Machine-learning estimates, not calculations

Ti₂InN (0001)/YB₁₂ (111); surrogate r2SCAN+rVV10; ideal work of separation (W_sep) 8.5 J/m2
P4/mmm MnPt(110) on P-6m2 LiPd(10-11); surrogate r2SCAN+rVV10; ideal work of separation (W_sep) 3 J/m2
hexagonal YSi₂ (101̄1)/Pt (110); surrogate r2SCAN+rVV10; ideal work of separation (W_sep) 4.6 J/m2
HfRu (110)/TiO₂ (110) (P4₂/mnm); surrogate r2SCAN+rVV10 (remark: this method failed a lab check: work of separation); ideal work of separation (W_sep) 2.7 J/m2
t-ZrO₂ (101)/Rb₂PbCl₆ (111); surrogate r2SCAN+rVV10; ideal work of separation (W_sep) 0.5 J/m2
Fm-3m PrH2(110) on Pm-3n V3Si(110); surrogate r2SCAN+rVV10; ideal work of separation (W_sep) 2.7 J/m2
Si₂N₂O (110)/cubic ZrO₂ (110); surrogate r2SCAN+rVV10; ideal work of separation (W_sep) 2.3 J/m2
Pm-3m PrB6(111) on P63/mmc TaS2(0001); surrogate r2SCAN+rVV10; ideal work of separation (W_sep) 1 J/m2
Ga (001)/LaNbO₄ (010); surrogate r2SCAN+rVV10 (remark: this method failed a lab check: work of separation); ideal work of separation (W_sep) 0.5 J/m2
NbAs (101)/Sc₅Ge₃ (101̄1); surrogate r2SCAN+rVV10; ideal work of separation (W_sep) 2.2 J/m2
SnO₂ (101)/Sr₂Sn (100); surrogate r2SCAN+rVV10; ideal work of separation (W_sep) 2.1 J/m2
YB₁₂ (111)/MgAl₂Se₄ (0001); surrogate r2SCAN+rVV10 (remark: this method failed a lab check: work of separation); ideal work of separation (W_sep) 0.3 J/m2
FePt (101)/Pd₃Sn (110); surrogate r2SCAN+rVV10; ideal work of separation (W_sep) 2.9 J/m2
InGaZnO₄ (112̄0)/cubic GeTe (111); surrogate r2SCAN+rVV10; ideal work of separation (W_sep) 0.9 J/m2
YSi (010)/Ca (110); surrogate r2SCAN+rVV10; ideal work of separation (W_sep) 1.3 J/m2
YCo₅ (0001)/DyH₂ (111); surrogate r2SCAN+rVV10; ideal work of separation (W_sep) 2.6 J/m2
P63/mmc Lu(0001) on F-43m SiC(111)B; surrogate r2SCAN+rVV10 (remark: this method failed a lab check: work of separation); ideal work of separation (W_sep) 4.4 J/m2
Pbcn W2C(010) on Im-3m Ta(111); surrogate r2SCAN+rVV10; ideal work of separation (W_sep) 6 J/m2
Pm-3n V3Sb(110) on Fm-3m Ca(110); surrogate r2SCAN+rVV10; ideal work of separation (W_sep) 2.3 J/m2
PdAs₂ (110)/Nb₅Te₄ (100); surrogate r2SCAN+rVV10; ideal work of separation (W_sep) 0.7 J/m2
PtIn₂ (110)/BeO₂H₂ (001); surrogate r2SCAN+rVV10 (remark: this method failed a lab check: work of separation); ideal work of separation (W_sep) 0.4 J/m2
Sr₂SnS₄ (100)/Ca₂Nb₂O₇ (110); surrogate r2SCAN+rVV10; ideal work of separation (W_sep) 0.8 J/m2
Ta₄N₅ (100)/hexagonal CdS (101̄0); surrogate r2SCAN+rVV10 (remark: this method failed a lab check: work of separation); ideal work of separation (W_sep) 1.7 J/m2
Al (100)/Pd₃Te₂ (010); surrogate r2SCAN+rVV10; ideal work of separation (W_sep) 2.6 J/m2